Cu7GeGa16 [No. 225] by ML-r²SCAN => plasma energy ħω_p (r2SCAN) 7.22 eV
intermetallic Y5Ti2Na2 [No. 64] by ML-r2SCAN+rVV10 => free-carrier plasma frequency 1.49 eV
La6IrS2Br3 [No. 12] by ML-r2SCAN+rVV10 => free-carrier plasma frequency 1.96 eV
W4MnSi2 [Cmmm] by ML-r²SCAN => free-carrier plasma frequency 3.48 eV
Ag8Ru8O27 [Pm] by ML-r²SCAN => plasma energy ħω_p (r2SCAN) 1.32 eV
gold aluminum silicide (Au8Al2Si) [No. 75] by ML-r²SCAN => free-carrier plasma frequency 5.03 eV
Ba2SnGeAs [No. 11] by ML-r2SCAN+rVV10 => free-carrier plasma frequency 2.18 eV
Zr5TaPo2Te7 [I4/m] by ML-r²SCAN => free-carrier plasma frequency 2.20 eV
SrLa2Mn6Ge6 [I4/mmm] by ML-r²SCAN => free-carrier plasma frequency 1.31 eV
gold palladium germanide (AuPd3Ge2) [No. 12] by ML-r²SCAN => free-carrier plasma frequency 4.02 eV
hafnium iron telluride (Hf4FeTe2) [No. 140] by ML-r²SCAN => free-carrier plasma frequency 2.29 eV
neodymium cobalt boride (NdCo2B2) [No. 14] by ML-r²SCAN => free-carrier plasma frequency 2.07 eV
lanthanum gold germanide (LaAu2Ge3) [No. 12] by ML-r²SCAN => free-carrier plasma frequency 3.14 eV
zirconium thallium carbide (Zr2Tl2C) [No. 164] by ML-r2SCAN, from the Fermi surface => ⟨ħω_p⟩ 4.50 eV
intermetallic ScPd3In2 [No. 65] by ML-r²SCAN => free-carrier plasma frequency 4.75 eV
TaVZnGa5 [Pmm2] by ML-r²SCAN => free-carrier plasma frequency 3.15 eV
Ca4ZnSi7Pt13Rh [No. 143] by ML-r²SCAN => free-carrier plasma frequency 2.49 eV
La7TcAsP7Pd8 [No. 156] by ML-r²SCAN => free-carrier plasma frequency 2.07 eV
intermetallic HfSc9Ga2 [No. 123] by ML-r²SCAN => free-carrier plasma frequency 1.84 eV
Mg4Sc4BiPdSe [R3m] by ML-r²SCAN => free-carrier plasma frequency 2.49 eV
Ti3Fe6Co2W4 [P-42m] by ML-r²SCAN => free-carrier plasma frequency 2.80 eV
Sc14Cu7Sb7Te2As [R-3m] by ML-r²SCAN => free-carrier plasma frequency 2.15 eV
intermetallic Sc3Ru2Rh [No. 55] by ML-r²SCAN => free-carrier plasma frequency 5.71 eV
La6SbCu2Au [No. 146] by ML-r²SCAN => free-carrier plasma frequency 1.60 eV